Q: What does ML-r2SCAN with HSE06 band edges give for O_i in Ag2BaO2 (space group I4_1/amd) (remark: further charges may be stable)?
A: The trap level E_t − E_v (0/−) is 1.5 eV.

Q: What does ML-r2SCAN with HSE06 band edges give for Au_Zn in stannite SnZnAg2S4 (remark: further charges may be stable)?
A: The trap level E_t − E_v (0/−) is 0.6 eV.